Provenance: each value below was estimated by a machine-learned model emulating the named method, and none was calculated or measured. Some random noise has been added.

Based on estimated r2SCAN, the impurity-modified work of separation for the In(101)/Ta-ended tungsten carbide-type TaN(0001) interface with 1.2e15 H atoms per square centimetre (remark: not checked against measurements) is estimated at 0.9 J/m².
The short answer is that the estimated HSE06 neutral binding energy (referenced to the two isolated neutral defects, positive if pairing is favoured) for Ca substituting for Si directly beside interstitial Nb in silicon is about 2.5 eV.
Going by estimated r2SCAN+rVV10, the separation energy per unit area (after relaxation, impurity kept on the side that minimizes the energy) for the Nb(110)/MgTiO3(10-14) (ilmenite structure) interface with P impurities at 9.3e14 cm⁻² (remark: this method failed a lab check: a work of adhesion's change between two substrates) should be 0.66 J/m2.
Estimated HSE06 | the nearest-neighbour configuration of Ca occupying one Si site and a substitutional Cd atom in Si (Fd-3m) | neutral-pair binding energy | 1.6 eV
In estimated HSE06, the binding energy (neutral pair relative to its separate neutral parts, positive if bound) associated with a single La atom replacing Hf with the Ti interstitial as its nearest neighbour in Hf0.5Zr0.5O2 in hafnia's polar orthorhombic form, with Hf and Zr in alternate (001) planes is about 5.28 eV.
